At the ML-r²SCAN+rVV10 level, Pd<sub>4</sub>Se (001) grown on Hf<sub>3</sub>Ge (110) shows a work function difference (Pd<sub>4</sub>Se minus Hf<sub>3</sub>Ge) of 0.9 eV. According to ML-r²SCAN+rVV10, ZrGe<sub>2</sub> (001) grown on ZrSi<sub>2</sub> (001), coincidence cell 4 has a work function difference (ZrGe<sub>2</sub> minus ZrSi<sub>2</sub>) of -0.1 eV. According to ML-r²SCAN+rVV10, Ta<sub>2</sub>B (101) grown on HfN (100) has a work function difference (Ta<sub>2</sub>B minus HfN) of 1.6 eV. According to ML-r²SCAN+rVV10, Pm-3m TmTl(110) on Fm-3m Co2MnGe(110) has a work function difference (TmTl minus Co<sub>2</sub>MnGe) of -0.8 eV. At the ML-r²SCAN+rVV10 level, Fm-3m Al(111) on Pmmn Ag3Al(001), fit 2 shows a work function difference (Al minus Ag<sub>3</sub>Al) of -0.3 eV. At the ML-r²SCAN+rVV10 level, YZn (100) grown on CrB<sub>4</sub> (100), coincidence cell 4 shows a work function difference (YZn minus CrB<sub>4</sub>) of -0.6 eV. According to ML-r²SCAN+rVV10, Rh (100) grown on Pt (111) has a work function difference (Rh minus Pt) of -0.7 eV. According to ML-r²SCAN+rVV10, Sr<sub>2</sub>Nb<sub>5</sub>O<sub>9</sub> (001) grown on Ag<sub>2</sub>F (10-10) has a work function difference (Sr<sub>2</sub>Nb<sub>5</sub>O<sub>9</sub> minus Ag<sub>2</sub>F) of -2.3 eV. At the ML-r²SCAN+rVV10 level, Fm-3m LaSb(100) on Im-3m W(110) shows a work function difference (LaSb minus W) of -1.1 eV. At the ML-r²SCAN+rVV10 level, Nb<sub>3</sub>Al<sub>2</sub>C (100) grown on Cr (110), coincidence cell 2 shows a work function difference (Nb<sub>3</sub>Al<sub>2</sub>C minus Cr) of -0.8 eV. According to ML-r²SCAN+rVV10, Fm-3m Ca(100) on Fm-3m InTe(110) has a work function difference (Ca minus InTe) of -1.7 eV. According to ML-r²SCAN+rVV10, I4/mcm Hf2Ge(101) on Pm-3m SrMg(100) has a work function difference (Hf<sub>2</sub>Ge minus SrMg) of 0.2 eV. At the ML-r²SCAN+rVV10 level, Al (111) grown on NbO (100) shows a work function difference (Al minus NbO) of 0.8 eV. At the ML-r²SCAN+rVV10 level, K (100) grown on MoB (001), coincidence cell 2 shows a work function difference (K minus MoB) of -2.4 eV. At the ML-r²SCAN+rVV10 level, Sn (110) grown on Y<sub>3</sub>Ge<sub>5</sub> (001) shows a work function difference (Sn minus Y<sub>3</sub>Ge<sub>5</sub>) of 0.3 eV. According to ML-r²SCAN+rVV10, Mo (100) grown on HfB<sub>12</sub> (100) has a work function difference (Mo minus HfB<sub>12</sub>) of -0.8 eV. At the ML-r²SCAN+rVV10 level, Nb<sub>5</sub>Si<sub>3</sub> (100) grown on TiN (100), coincidence cell 2 shows a work function difference (Nb<sub>5</sub>Si<sub>3</sub> minus TiN) of 1.1 eV. According to ML-r²SCAN+rVV10, ZrIr<sub>3</sub> (111) grown on Na (110) has a work function difference (ZrIr<sub>3</sub> minus Na) of 1.9 eV. At the ML-r²SCAN+rVV10 level, YMg (100) grown on MgP (10-10) (P6<sub>3</sub>/mmc) shows a work function difference (YMg minus MgP) of -1.3 eV. According to ML-r²SCAN+rVV10, RhTe (10-10) grown on LiPd (10-11) has a work function difference (RhTe minus LiPd) of 1.1 eV. At the ML-r²SCAN+rVV10 level, Pt (111) grown on bcc W (110) shows a work function difference (Pt minus W) of 0.8 eV. According to ML-r²SCAN+rVV10, TaB<sub>2</sub> (10-11) grown on TmTl (111) has a work function difference (TaB<sub>2</sub> minus TmTl) of 1.2 eV. According to ML-r²SCAN+rVV10, Fm-3m Ca(100) on Fm-3m Yb(100) has a work function difference (Ca minus Yb) of 0.1 eV. At the ML-r²SCAN+rVV10 level, Cu<sub>2</sub>SnTe<sub>3</sub> (010) grown on Ti<sub>2</sub>GaC (0001) shows a work function difference (Cu<sub>2</sub>SnTe<sub>3</sub> minus Ti<sub>2</sub>GaC) of -0.3 eV. At the ML-r²SCAN+rVV10 level, PtCoO<sub>2</sub> (0001) grown on Pd<sub>20</sub>Te<sub>7</sub> (01-12) shows a work function difference (PtCoO<sub>2</sub> minus Pd<sub>20</sub>Te<sub>7</sub>) of 0.3 eV. At the ML-r²SCAN+rVV10 level, YbSi<sub>2</sub> (10-11) grown on SrGa<sub>4</sub> (101) shows a work function difference (YbSi<sub>2</sub> minus SrGa<sub>4</sub>) of 0.4 eV. According to ML-r²SCAN+rVV10, MnIr (112) grown on Sc<sub>3</sub>InN (111) has a work function difference (MnIr minus Sc<sub>3</sub>InN) of 0.2 eV. At the ML-r²SCAN+rVV10 level, Cmcm CaAg(001) on Fm-3m TbAs(100), fit 2 shows a work function difference (CaAg minus TbAs) of -0.8 eV. At the ML-r²SCAN+rVV10 level, V<sub>3</sub>Sb (100) grown on NdZn (111) shows a work function difference (V<sub>3</sub>Sb minus NdZn) of 0.1 eV. According to ML-r²SCAN+rVV10, RuO<sub>2</sub> (110) grown on WSi<sub>2</sub> (101), coincidence cell 2 has a work function difference (RuO<sub>2</sub> minus WSi<sub>2</sub>) of 0.4 eV. At the ML-r²SCAN+rVV10 level, P4/mmm FePt(101) on Im-3m W(110) shows a work function difference (FePt minus W) of -0.1 eV. At the ML-r²SCAN+rVV10 level, Pmn21 TaIrTe4(001) on Pnma NiSi(001) shows a work function difference (TaIrTe<sub>4</sub> minus NiSi) of 0.0 eV.